Neural-network predictions for known or invented materials.

Q: What does ML-r2SCAN+rVV10 with HSE06 band edges give for ZrSiSe(001) deposited on BeF2(10-10) (remark: this method failed a lab check)?
A: The ΦBn is 3.5 eV.

Task: estimate the ML-r2SCAN+rVV10 with HSE06 band edges result for CoSi(110) deposited on TiNiSn(110) (remark: this method failed a lab check).
Answer: ΦBn 0.0 eV

Task: estimate the ML-r2SCAN+rVV10 with HSE06 band edges result for LaMg2(111) deposited on NdBO3(101) (remark: this method failed a lab check; 4f levels left out).
Answer: ΦBn 1.5 eV

Q: What does ML-r2SCAN+rVV10 with HSE06 band edges give for WSi2(110) deposited on 4H SiC(10-10) (remark: this method failed a lab check)?
A: The ΦBn is 1.7 eV.